Machine-learning estimates, not calculations

At the surrogate HSE06 hybrid DFT level, a complex of C-site Sn and Si-site vanadium in 4H-carborundum (remark: shallow levels aren't counted) shows a transition level above valence band (+1/0) of 1.43 eV.